{"formula": "Y8BSbS6", "sg": "Pmmm", "xc": "ML-r²SCAN", "ωp [eV]": 3.73}
{"formula": "Fr2Ag2ZrSe4", "sg": "C222", "xc": "ML-r²SCAN and r²SCAN+rVV10", "ion-clamped dielectric constant": 5.02}
{"formula": "SmB2C2", "sg": "P4/mbm", "xc": "ML-r²SCAN, quasi-harmonic to first order", "average linear CTE at room temperature (r2SCAN) [ppm/°C]": 6.2}
{"formula": "YAgF4", "sg": "I41/amd", "case": "fluorine vacancy", "xc": "ML-r²SCAN with HSE06 band edges", "remark": "further charges may be stable", "charge-state transition level (0/−) referenced to the VBM [eV]": 4.03}
{"formula": "melt-quenched amorphous Ge19.6Al19.6O45N15.8", "xc": "an ML model of a learned potential", "density (d) [g/cm³]": 3.54}
{"formula": "Cr3NiB3", "sg": "Cmcm", "case": "(111) surface", "xc": "ML-r²SCAN", "E_surf [J/m2]": 2.86}
{"formula": "crystalline Hf3WN4 electrode on amorphous Al2O3, with 2 O/nm² at the interface", "xc": "ML-r²SCAN", "remark": "a learned potential made the glass; this method failed a lab check", "effective work function [eV]": 4.03}
{"formula": "Sn(NO3)4", "sg": "P21/c", "case": "(100)-oriented surface", "xc": "ML-r²SCAN+rVV10", "ionization potential (IP) [eV]": 8.64}
{"formula": "Sc7SiTe5", "sg": "Cmcm", "case": "scandium–silicon anti-site defect pair, charge: 0", "xc": "ML-r²SCAN", "energy cost of swapping two nearby atoms [eV]": 3.54}
{"formula": "rhombohedral SrZrN2 (10-14) grown on hexagonal CdSe (10-10)", "xc": "ML-r²SCAN+rVV10 with HSE06 band edges", "valence band offset of SrZrN2 with respect to CdSe [eV]": 0.72}
{"formula": "Mg6Ti2Nb2PbO16", "sg": "P212121", "xc": "ML-r²SCAN+U", "effective hole mass [m₀]": 4.8}
{"formula": "amorphous As79B21 oxide", "xc": "ML-r²SCAN+rVV10", "remark": "a learned potential made the glass", "modulus of elasticity in tension [GPa]": 42.1}
{"formula": "Sr2In6Sn", "sg": "P-3m1", "case": "(0001)-oriented surface", "xc": "ML-r²SCAN", "E_vac − EF [eV]": 3.47}
{"formula": "CsBaGaTe3", "sg": "Cmcm", "xc": "ML-HSE06+D3", "predicted energy gap [eV]": 1.24}
{"formula": "BaAg6Ge2S8", "sg": "Pbcm", "case": "germanium on the silver site", "xc": "ML-HSE", "remark": "further charges may be stable", "charge-state transition level (0/−) referenced to the VBM [eV]": 1.49}
{"formula": "melt-quenched amorphous Ge-Te-Si-As (37 at.% Te, 9 at.% Si and 6 at.% As, balance Ge)", "xc": "ML-r²SCAN+rVV10", "remark": "a learned potential made the glass", "modulus of elasticity in tension [GPa]": 37.6}